F14H18As2O5 (space group P-1) by ML-r2SCAN + SOC → spin-splitting strength α in the conduction band 0.000 eV Å
Cu3AuGa8 (space group R-3) by ML-r²SCAN → reflectivity at 650 nm 73 %
orthorhombic LaZnSe₂F (space group Imm2, No. 44) by ML-r²SCAN → DOS effective mass m_d* of the conduction band 0.6 m0
TiIrZn (space group Cmcm) by ML-r²SCAN → reflectivity at 550 nm 48 %
trigonal LuMgLiBr₆ (space group P312, No. 149) by ML-r2SCAN+rVV10 → estimated direct band gap 4.8 eV
rhombohedral WLa₆O₁₂ (space group R3̄, No. 148), Y substitutional on La, under the most favorable growth conditions for the defect by ML-r2SCAN with HSE06 band edges (remark: further charges may be stable) → formation energy in the +2 charge state with the Fermi level at the valence band maximum -0.9 eV
monoclinic Gd₂Te₄O₁₁ (space group P2₁/c, No. 14), O vacancy, under the most favorable growth conditions for the defect by ML-r2SCAN with HSE06 band edges (remark: further charges may be stable) → formation energy in the +1 charge state with the Fermi level at the valence band maximum -0.5 eV
monoclinic PaNa₂Cs₂Te₄ (space group C2/m, No. 12), evaluated at temperature T = 300 K by ML-r2SCAN+rVV10 → ω at 50% κ_ph accumulation 26 cm⁻¹
orthorhombic Pb₃PdO₈ (space group Cmmm, No. 65) by ML-r²SCAN → cohesive energy E_c including the spin-orbit interaction 3.5 eV/atom
monoclinic Nb₂SrGe₄O₁₄ (space group Pc, No. 7) by ML-r²SCAN → volumetric mass density 4.3 g/cm^3
monoclinic Na₂PO₃ (space group C2/m, No. 12) by ML-r²SCAN → ΔE to next CB 1.4 eV
orthorhombic Mn₂Ni₅ (space group Cccm, No. 66) by ML-r²SCAN → resistivity–mean free path product along the worst axis 14 ×10⁻¹⁶ Ω m²
Ac2AgGaSe5 (space group Cmc21) by ML-r2SCAN+rVV10 shifted to the HSE06 gap → ideal solar cell efficiency η (thickness L = 0.5 μm, direct absorption) 22 %
tetragonal MnLa₂Sb₄ (space group P4̄m2, No. 115) by ML-r2SCAN+rVV10 → electron spin polarisation at ε_F 9 %
TiRhCd3 (space group Cmcm) by ML-r²SCAN → stiffness coefficient c13 76 GPa
monoclinic SnYF₇ (space group P2₁/c, No. 14) by ML-r²SCAN → electron-polaron binding energy E_b 239 meV